Approximate values: calculated results with some random noise added.

The approximate r2SCAN with HSE06 band edges functional places the hole barrier for a film of Ni3Sb on ZnO(0001) (remark: this method failed its lab check) at 2.7 eV.
Property: hole barrier; system: LaRh2(110) on an InAs(110) substrate (remark: this method failed a lab check: a barrier's change between two metals on one substrate); approximate r2SCAN+rVV10 with HSE06 band edges value: 0.3 eV.
With exchange and correlation described by approximate r2SCAN with HSE06 band edges, the hole barrier for a film of V3B2 on GaN(0001) (remark: this method failed its lab check) is 1.71 eV.
Applied to a film of CoGa3 on InGaAs2(001) (remark: this method failed its lab check), approximate r2SCAN with HSE06 band edges gives the hole barrier as about 0.6 eV.
The hole barrier for the monolayer HfSe2/1T-TaSe2 interface (remark: this method failed a lab check: a barrier's change between two contacts, against spectra), according to approximate r2SCAN+rVV10 with HSE06 band edges, is about 0.2 eV.
The approximate r2SCAN+rVV10 with HSE06 band edges prediction for the hole barrier of Pm-3m PrCd(100) on I-42d CuPN2(101) (remark: this method failed a lab check: a barrier's change between two metals on one substrate; 4f levels left out) is 2.17 eV.
Using approximate r2SCAN with HSE06 band edges, we find that the hole barrier for a film of RuB2 on CdS(0001) (remark: this method failed its lab check) is 2.7 eV.
Question: For a film of Nb3Pb on diamond(001) (remark: this method failed its lab check), what is the hole barrier in approximate r2SCAN with HSE06 band edges? Answer: 1.04 eV.
Q: What is the approximate r2SCAN with HSE06 band edges hole barrier for Nb3Ir on 6H-SiC(000-1) (remark: this method failed its lab check)? A: about 1.39 eV.
For Fd-3m LiGa(111) on R-3m RbLuO2(10-14) (remark: this method failed a lab check: a barrier's change between two metals on one substrate), we find the approximate r2SCAN+rVV10 with HSE06 band edges hole barrier to be about 3.37 eV.
In the case of cubic La(111) on a SiGe(110) substrate (remark: this method failed a lab check: a barrier's change between two metals on one substrate), the hole barrier from approximate r2SCAN+rVV10 with HSE06 band edges is 0.82 eV.
Going by approximate r2SCAN with HSE06 band edges, the hole barrier for a film of La5Si3 on Si(001), with P segregated at the interface (remark: this method failed its lab check) should be 1.3 eV.
The hole barrier obtained with approximate r2SCAN+rVV10 with HSE06 band edges for Ag(100) on an OsSi(100) substrate (remark: this method failed a lab check: a barrier's change between two metals on one substrate) is about 0.30 eV.
Applied to TiB2 on InAlP2(001) (remark: this method failed a lab check: a barrier's change between two contacts on one III–V crystal; this method failed a lab check: a barrier's change between two nitrides or other such compounds on Si or Ge), approximate r2SCAN with HSE06 band edges gives the hole barrier as about 0.98 eV.
Evaluating the hole barrier for a-Al2O3 with a crystalline MoTaC2 overlayer (remark: a learned potential made the glass; doubtful) with approximate r2SCAN with HSE06 band edges gives 4.61 eV.
The hole barrier obtained with approximate r2SCAN+rVV10 with HSE06 band edges for I4/mmm Pt2Si(101) on I41/a HfGeO4(001) (remark: this method failed a lab check: a barrier's change between two metals on one substrate) is about 4.72 eV.
According to approximate r2SCAN with HSE06 band edges, the hole barrier for a film of NiSi on Si(111), with Be segregated at the interface (remark: this method failed its lab check) equals about 0.67 eV.
With exchange and correlation described by approximate r2SCAN with HSE06 band edges, the hole barrier for a-Al2O3 with a Nb3Be overlayer (remark: a learned potential made the glass; doubtful) is 4.42 eV.
